Surrogate-model predictions (not simulated directly).

Compound; Symmetry; Case; Method; Result
monoclinic Sr2Ti4Se9F2; C2/m, #12; -; ML-DFT (r2SCAN); polaron binding energy for holes 40 meV
rhombohedral LuAlS3; R-3, #148; for T = 300 K; ML-DFT (r2SCAN); percentage contribution of tunneling to thermal conductivity 5.7